monoclinic AlAsSe in No. 6, (013) slab | ML-r2SCAN+rVV10 | E<sub>vac</sub> − E<sub>VBM</sub> 5.44 eV
Mn2V3GeO8 in C2/c, (001) surface | ML-r2SCAN+U | E<sub>vac</sub> − E<sub>VBM</sub> 4.35 eV
monoclinic NaZnGaTe<sub>3</sub> in No. 8, (010) slab | ML-r2SCAN+rVV10 | E<sub>vac</sub> − E<sub>VBM</sub> 5.25 eV
orthorhombic CaMg<sub>3</sub>N<sub>4</sub> in No. 65, (201) slab | ML-r2SCAN | E<sub>vac</sub> − E<sub>VBM</sub> 3.03 eV
Li2SiO3 in C2/c, (001) surface | ML-r2SCAN | E<sub>vac</sub> − E<sub>VBM</sub> 5.74 eV
orthorhombic barium titanate (BaTiO<sub>3</sub>) in No. 62, (100) slab | ML-r2SCAN | E<sub>vac</sub> − E<sub>VBM</sub> 5.88 eV
Mg2ZnB30C6N24(0001) surface in P-3 | ML-r2SCAN | E<sub>vac</sub> − E<sub>VBM</sub> 5.01 eV
rhombohedral La<sub>6</sub>IrO<sub>12</sub> in No. 148, (0001) slab | ML-r2SCAN | E<sub>vac</sub> − E<sub>VBM</sub> 5.15 eV